Learned estimates of DFT results for possibly hypothetical materials (not calculations):

ML-r2SCAN run on Sc₁₂Co₆Zn (Im-3) finished: phonon free energy at 200 K = 11.8 meV atom⁻¹
ML-r2SCAN run on U₃Ag₁₂BiO₁₂ (P3m1) finished: phonon free energy at 200 K = 12.6 meV atom⁻¹
ML-r2SCAN+rVV10 run on BiCu₃O₂(SeO₃)₂Cl (Pmmn) finished: phonon free energy at 200 K = 43.0 meV atom⁻¹
ML-r2SCAN+rVV10 run on AuGeSe3 (P1) finished: phonon free energy at 200 K = -6.7 meV atom⁻¹
ML-r2SCAN run on ZnAuSb (F-43m) finished: phonon free energy at 200 K = -22.6 meV atom⁻¹
ML-r2SCAN run on Y₇AlAs₂P₂O₂₂ (Imma) finished: phonon free energy at 200 K = 68.4 meV atom⁻¹
ML-r2SCAN run on CaPdO₃ (P2₁) finished: phonon free energy at 200 K = 57.3 meV atom⁻¹
ML-r2SCAN+rVV10 run on BaMgSbF (P4/nmm) finished: phonon free energy at 200 K = 2.9 meV atom⁻¹
ML-r2SCAN+rVV10 run on Al16ZnCd3As16Se4 (C2) finished: phonon free energy at 200 K = 19.9 meV atom⁻¹
ML-r2SCAN run on IrPt (P4₂/mmc) finished: phonon free energy at 200 K = -3.7 meV atom⁻¹
ML-r2SCAN run on BaCaPb (Pnma) finished: phonon free energy at 200 K = -27.3 meV atom⁻¹
ML-r2SCAN run on Sc₃Zn₅Sb₂Pd₅Se₂₀ (Fmm2) finished: phonon free energy at 200 K = -1.1 meV atom⁻¹